compound & theory & electron barrier [eV] \\
\hline
K(110) in contact with BaWO$_4$(001) & ML-r2SCAN+rVV10 with HSE06 band edges & 0.6 \\
Na(110) in contact with rutile-type TiO$_2$(100) & ML-r2SCAN+rVV10 with HSE06 band edges & 0.2 \\
Cr(110) on Si2N2O(110) (sinoite structure) & ML-r2SCAN+rVV10 with HSE06 band edges & 3.8 \\
Ti(0001) in contact with LiCl(001) & ML-r2SCAN+rVV10 with HSE06 band edges & 2.5 \\
Al(001) on PbWO4(101) (scheelite structure) & ML-r2SCAN+rVV10 with HSE06 band edges & 1.4 \\
Cr(110) in contact with NaCl(001) & ML-r2SCAN+rVV10 with HSE06 band edges & 1.9 \\
CuAu(101) in contact with MgAl$_2$O$_4$(001) & ML-r2SCAN+rVV10 with HSE06 band edges & 3.6 \\
V(110) in contact with layered boron nitride-type BN(0001) & ML-r2SCAN+rVV10 with HSE06 band edges & 2.7 \\
Cu$_3$Au(111) in contact with NaF(110) & ML-r2SCAN+rVV10 with HSE06 band edges & 3.7 \\
Co(0001) in contact with Li$_2$O(111) & ML-r2SCAN+rVV10 with HSE06 band edges & 5.2 \\
RuAl(110) in contact with Si-terminated La$_2$SiO$_5$(010) & ML-r2SCAN+rVV10 with HSE06 band edges & 2.2 \\
Al(001) in contact with WO$_3$($\bar{1}$01) & ML-r2SCAN+rVV10 with HSE06 band edges & -0.1 \\
Nb(110) in contact with Y$_2$Si$_2$O$_7$(110) & ML-r2SCAN+rVV10 with HSE06 band edges & 1.8 \\
Fe(110) in contact with Sn-terminated CaSnO$_3$(010) & ML-r2SCAN+rVV10 with HSE06 band edges & 1.1 \\
Os(0001) in contact with rutile-type GeO$_2$(101) & ML-r2SCAN+rVV10 with HSE06 band edges & 1.0 \\
CuPd(110) in contact with Ta$_2$O$_5$(111) & ML-r2SCAN+rVV10 with HSE06 band edges & 1.4 \\
CuAu(101) in contact with Hf-terminated SrHfO$_3$(101) & ML-r2SCAN+rVV10 with HSE06 band edges & 2.9 \\
NiAl(110) on CaF2(110) (fluorite structure) & ML-r2SCAN+rVV10 with HSE06 band edges & 3.5 \\
Rh(111) in contact with Ta$_2$O$_5$(111) & ML-r2SCAN+rVV10 with HSE06 band edges & 1.5 \\
Co(0001) in contact with LiGaO$_2$(010) & ML-r2SCAN+rVV10 with HSE06 band edges & 1.5 \\
W(110) in contact with SrMoO$_4$(112) & ML-r2SCAN+rVV10 with HSE06 band edges & 0.8 \\
RuAl(110) in contact with K-terminated KMgF$_3$(001) & ML-r2SCAN+rVV10 with HSE06 band edges & 4.9 \\
Pd(111) in contact with Li-terminated LiAlO$_2$(101) & ML-r2SCAN+rVV10 with HSE06 band edges & 3.4 \\
Hf(0001) in contact with SrO(110) & ML-r2SCAN+rVV10 with HSE06 band edges & 0.5 \\
RuAl(110) in contact with ZnTiO$_3$(10$\bar{1}$4) & ML-r2SCAN+rVV10 with HSE06 band edges & 1.4 \\
Fe(110) in contact with Sr$_2$TiO$_4$(001) & ML-r2SCAN+rVV10 with HSE06 band edges & 0.0 \\
Ni(001) in contact with CaTiO$_3$(001) & ML-r2SCAN+rVV10 with HSE06 band edges & 0.3 \\
Sb(0001) in contact with Ti-terminated CaTiO$_3$(010) & ML-r2SCAN+rVV10 with HSE06 band edges & 1.0 \\
Cu$_3$Au(111) in contact with corundum-type Al$_2$O$_3$(01$\bar{1}$2) & ML-r2SCAN+rVV10 with HSE06 band edges & 4.2 \\
Mo(110) in contact with ZnTiO$_3$(10$\bar{1}$4) & ML-r2SCAN+rVV10 with HSE06 band edges & 1.1 \\
La(111) in contact with LiCl(001) & ML-r2SCAN+rVV10 with HSE06 band edges & 2.5 \\
TiN(001) in contact with CaO(110) & ML-r2SCAN+rVV10 with HSE06 band edges & 1.4 \\